crystal	theory	remark	mass density (ρ) [g cm⁻³]
Mo78Y15Nb7 glass (at.%)	ML-DFT (r2SCAN)	a learned potential made the glass	8.62
amorphous Ni19Ag10S71	ML-r²SCAN+rVV10	a learned potential made the glass	3.71
glassy Sn29.7Hf3.7O66.7	ML-r²SCAN+rVV10	a learned potential made the glass	6.88
glassy Ti28.2W3.8O67.9	ML-r²SCAN+rVV10	a learned potential made the glass	4.38
amorphous Fe77P12C8B3	ML-DFT (r2SCAN)	a learned potential made the glass	7.14
melt-quenched amorphous AlGaC (atomic ratio Al:Ga:C = 65:19:16)	ML-DFT (r2SCAN)	a learned potential made the glass	3.83
melt-quenched amorphous CoFeB (atomic ratio Co:Fe:B = 44:21:35)	ML-DFT (r2SCAN)	a learned potential made the glass	7.61
melt-quenched amorphous MoNiAl (atomic ratio Mo:Ni:Al = 69:18:13)	ML-DFT (r2SCAN)	a learned potential made the glass	9.00
glassy Te–Mg–Al–O (24.6 at.% Te, 8.5 at.% Mg, 3.7 at.% Al and 63.2 at.% O)	ML-r²SCAN+rVV10	a learned potential made the glass	5.00
amorphous Si64Ti20Zn16 oxide	ML-r²SCAN+rVV10	a learned potential made the glass	2.80
glassy Ti–Hf–La–Li–O (19.8 at.% Ti, 6.8 at.% Hf, 6.1 at.% La, 3.2 at.% Li and 64 at.% O)	ML-r²SCAN+rVV10	a learned potential made the glass	5.50
glassy Ti–Zn–Mg–Ge–O (16.3 at.% Ti, 14.3 at.% Zn, 5.2 at.% Mg, 4 at.% Ge and 60.2 at.% O)	ML-r²SCAN+rVV10	a learned potential made the glass	4.45
glassy Bi27.6Al7.6B4.8O60	ML-r²SCAN+rVV10	a learned potential made the glass	7.33
glassy CoGePTe (atomic ratio Co:Ge:P:Te = 22:7:33:38)	ML-r²SCAN+rVV10	a learned potential made the glass	5.20
melt-quenched amorphous NiMoSi (atomic ratio Ni:Mo:Si = 47:38:15)	ML-DFT (r2SCAN)	a learned potential made the glass	8.90
amorphous In71Sn24Zn5 oxide	ML-r²SCAN+rVV10	a learned potential made the glass	6.78
glassy PS (atomic ratio P:S = 44:56)	ML-r²SCAN+rVV10	a learned potential made the glass	2.38
amorphous B54Zr40Si6 oxynitride with 30% N	ML-r²SCAN+rVV10	a learned potential made the glass	3.80
glassy Zn–Si–Pb–B–O (13.6 at.% Zn, 11.9 at.% Si, 11.1 at.% Pb, 6 at.% B and 57.4 at.% O)	ML-r²SCAN+rVV10	a learned potential made the glass	5.24
glassy Al–Ge–Y–Ba–O (22.3 at.% Al, 6.4 at.% Ge, 6 at.% Y, 5.2 at.% Ba and 60.2 at.% O)	ML-r²SCAN+rVV10	a learned potential made the glass	4.02
glassy Zn–Si–Sn–O (21.5 at.% Zn, 11.3 at.% Si, 7.7 at.% Sn and 59.5 at.% O)	ML-r²SCAN+rVV10	a learned potential made the glass	4.81
Si14Sb29Te57 glass (at.%)	ML-r²SCAN+rVV10	a learned potential made the glass	5.25
amorphous Zr13Se63Te24	ML-r²SCAN+rVV10	a learned potential made the glass	4.89
glassy GaGe (atomic ratio Ga:Ge = 46:54)	ML-r²SCAN+rVV10	a learned potential made the glass	5.49